Approximate values: calculated results with some random noise added.

For the pair binding energy (energy cost of separating the pair) for Al_La[0] + N_O[2+] -> (Al_La–N_O)[2+] of Al on the La site adjacent to N on the O site in A-type La2O3 (remark: the host may rearrange around N_O(+2)), approximate HSE06 yields 1.0 eV.
The value we adopt for the approximate r2SCAN pair binding energy (energy cost of separating the pair) for Mg_Ga[−] + Vac_As[−] -> (Mg_Ga–Vac_As)[2−] of Mg on Ga's site next to a vacancy of As in zinc-blende GaAs (F-43m) (remark: v_As can rearrange into a lower defect) is 0.42 eV.
The approximate HSE06 data give the pair binding energy (energy cost of separating the pair) for Al_Hf[−] + Ta_Hf[4−] -> (Al_Hf–Ta_Hf)[5−] for Al on the Hf site adjacent to Ta on the Hf site in HfZrO4 (Pc, No. 7, long-range-ordered alloy) (remark: some electrons of Al_Hf–Ta_Hf(-5) may be the host's own; Al_Hf–Ta_Hf(-5) may not be converged; some electrons of Ta_Hf(-4) may be the host's own) as 0.1 eV.
As for Sr on the Hf site adjacent to a H interstitial in monoclinic HfO2, the pair binding energy (energy cost of separating the pair) for Sr_Hf[2−] + H_i[+] -> (Sr_Hf–H_i)[−] with approximate r2SCAN comes out at 0.1 eV.
The approximate r2SCAN number for the pair binding energy (energy cost of separating the pair) for In_Ga[0] + F_i[+] -> (In_Ga–F_i)[+] of In on the Ga site adjacent to a F interstitial in wurtzite GaN (remark: In_Ga–F_i(+1) is lower with its parts further apart; In_Ga–F_i can rearrange into a lower defect; the host may rearrange around In_Ga–F_i(+1); F_i can rearrange into a lower defect) is about -0.1 eV.
If you need the pair binding energy (energy cost of separating the pair) for EF at midgap for Ag on Zn's site next to Sn on Zn's site in wurtzite ZnO (P63mc), approximate HSE06 gives 0.87 eV.
The approximate HSE06 data give the pair binding energy (energy cost of separating the pair) for EF at midgap for Ga on the Al site adjacent to Si on the Al site in theta-Al2O3 as about 0.5 eV.
The approximate HSE06 result for the pair binding energy (energy cost of separating the pair) for Hf_Si[0] + N_O[+] + 3 h⁺ -> (Hf_Si–N_O)[4+] of Hf on the Si site adjacent to N on the O site in alpha-quartz SiO2 (remark: the host may rearrange around Hf_Si–N_O(+4); Hf_Si–N_O(+4) may not be converged) is 1.35 eV.
Approximate HSE06 puts the pair binding energy (energy cost of separating the pair) for EF at midgap for N on the O site adjacent to a H interstitial in beta-Ga2O3 at about 1.04 eV.
The table lists the approximate HSE06 pair binding energy (energy cost of separating the pair) for EF at the VBM for F on the C site adjacent to Ge on the Si site in 4H-SiC as 0.27 eV.
The approximate HSE06 data give the pair binding energy (energy cost of separating the pair) for EF at midgap for O on C's site next to interstitial H in 3C-SiC (F-43m) as 0.5 eV.
For Zn at a substitutional site adjacent to a Li interstitial in Si-I, the pair binding energy (energy cost of separating the pair) for EF at midgap expected from approximate HSE06 is 1.2 eV.
Modelling In on Hf's site next to Zr on Hf's site in monoclinic HfO2 (P21/c) with approximate HSE06, one finds that the pair binding energy (energy cost of separating the pair) for In_Hf[−] + Zr_Hf[0] -> (In_Hf–Zr_Hf)[−] is -0.05 eV.
Question: For In on Zn's site next to a vacancy of Zn in wurtzite ZnO (P63mc), what is the pair binding energy (energy cost of separating the pair) for In_Zn[+] + Vac_Zn[2−] -> (In_Zn–Vac_Zn)[−] in approximate r2SCAN? Answer: 0.87 eV.
According to approximate HSE06, the pair binding energy (energy cost of separating the pair) for EF at midgap for Ta on the Hf site adjacent to a H interstitial in m-HfO2 equals -0.15 eV.
Modelling Ga on the In site adjacent to Ge on the In site in c-In2O3 with approximate PBE0, one finds that the pair binding energy (energy cost of separating the pair) for Ga_In[0] + Ge_In[+] -> (Ga_In–Ge_In)[+] is about -0.18 eV.
